Crystal; Method; Remark; n-SBH [eV]
R-3m Ca2Pt3O8(0001) with a P-6m2 TaN(10-10) overlayer; ML-r2SCAN+rVV10 with HSE06 band edges; this method failed a lab check; 2.0
Pnma SrCaSn(101) with a P63/mmc Ti(0001) overlayer; ML-r2SCAN+rVV10 with HSE06 band edges; this method failed a lab check; 0.1
Fddd BaAu2P4(001) with a P6/mmm YCu5(10-10) overlayer; ML-r2SCAN+rVV10 with HSE06 band edges; this method failed a lab check; 0.3
I-42m Ag2ZnGeSe4(103) with a P63/mmc C(0001) overlayer; ML-r2SCAN+rVV10 with HSE06 band edges; this method failed a lab check; 0.0
P4/nmm BaZrN2(001) with a Cmcm NbB(111) overlayer; ML-r2SCAN+rVV10 with HSE06 band edges; this method failed a lab check; 0.4
I4/mmm BaO2(001) with a P4/mmm TaRu(101) overlayer; ML-r2SCAN+rVV10 with HSE06 band edges; this method failed a lab check; 2.5
Im-3m Cs(110) on Cc Cu2SnS3(010); ML-r2SCAN+rVV10 with HSE06 band edges; this method failed a lab check; -0.2
I41/amd GdVO4(110) with a C2/m TaSb2(001) overlayer; ML-r2SCAN+rVV10 with HSE06 band edges; "this method failed a lab check; 4f levels left out"; 0.5
I-42d AgGaTe2(110) with a Pm-3m Pd3Sn(111) overlayer; ML-r2SCAN+rVV10 with HSE06 band edges; this method failed a lab check; 0.4
Ia-3 Gd2O3(110) with a Fd-3m LiGa(110) overlayer; ML-r2SCAN+rVV10 with HSE06 band edges; "this method failed a lab check; 4f levels left out"; 1.7
P21/m ZrSe3(001) with a P63/mmc Ho(10-10) overlayer; ML-r2SCAN+rVV10 with HSE06 band edges; "this method failed a lab check; 4f levels left out"; -0.1
R-3c CaCO3(0001) with a C2/m TaSb2(001) overlayer; ML-r2SCAN+rVV10 with HSE06 band edges; this method failed a lab check; 2.6
R3m CsGeI3(11-20) with a Cmcm SrSn(001) overlayer; ML-r2SCAN+rVV10 with HSE06 band edges; this method failed a lab check; 0.2
P6/mmm TaB2(10-12) on P63/mmc BN(0001); ML-r2SCAN+rVV10 with HSE06 band edges; this method failed a lab check; 1.9
R-3m CdCN2(01-12) with a P63/mmc La(0001) overlayer; ML-r2SCAN+rVV10 with HSE06 band edges; this method failed a lab check; 1.3
C2/m Ga4GeO8(001) with a Fm-3m Au(111) overlayer; ML-r2SCAN+rVV10 with HSE06 band edges; this method failed a lab check; 0.9
P42/nmc HfO2(001) with a P63/mmc MnSb(10-10) overlayer; ML-r2SCAN+rVV10 with HSE06 band edges; this method failed a lab check; 1.8
Fm-3m NaBr(100) with a Fm-3m Ir(111) overlayer; ML-r2SCAN+rVV10 with HSE06 band edges; this method failed a lab check; 2.4
Pa-3 PtAs2(110) with a Fm-3m Ag(111) overlayer; ML-r2SCAN+rVV10 with HSE06 band edges; this method failed a lab check; 0.3
Ia-3 La2O3(110) with a Pnma ZrGe(110) overlayer; ML-r2SCAN+rVV10 with HSE06 band edges; this method failed a lab check; 1.1
P212121 GeF2(011) with a Fm-3m ThP(100) overlayer; ML-r2SCAN+rVV10 with HSE06 band edges; this method failed a lab check; 1.5
P42/mnm IrO2(100) on Fm-3m PrN(100); ML-r2SCAN+rVV10 with HSE06 band edges; "this method failed a lab check; 4f levels left out"; 0.1
Fm-3m Na2Se(110) with a P63/mmc RhTe(10-11) overlayer; ML-r2SCAN+rVV10 with HSE06 band edges; this method failed a lab check; 1.0
Fm-3m Pt(110) on F-43m GaP(111)B; ML-r2SCAN+rVV10 with HSE06 band edges; this method failed a lab check; 1.4
F-43m CdSe(100) with a Cmcm LaRh(010) overlayer; ML-r2SCAN+rVV10 with HSE06 band edges; this method failed a lab check; -0.1
I41md NbAs(103) on P41212 TeO2(101); ML-r2SCAN+rVV10 with HSE06 band edges; this method failed a lab check; 1.6
I-42d CuAlS2(110) with a Fddd TiGe2(010) overlayer; ML-r2SCAN+rVV10 with HSE06 band edges; this method failed a lab check; 1.6
I41/a CaMoO4(001) with a P6/mmm BaAg5(11-21) overlayer; ML-r2SCAN+rVV10 with HSE06 band edges; this method failed a lab check; 0.3
P-6m2 MoC(10-10) on C2/c SrGeO3(10-1); ML-r2SCAN+rVV10 with HSE06 band edges; this method failed a lab check; 1.3
P63/mmc WS2(0001) with a Pnma TiSi(210) overlayer; ML-r2SCAN+rVV10 with HSE06 band edges; this method failed a lab check; 0.5
R-3m Sr3P2O8(0001) with an I4/mmm Mn2Au(110) overlayer; ML-r2SCAN+rVV10 with HSE06 band edges; this method failed a lab check; 4.0
C2/c Bi2Se3O10(110) with a P63/mmc NiSb(0001) overlayer; ML-r2SCAN+rVV10 with HSE06 band edges; this method failed a lab check; 1.4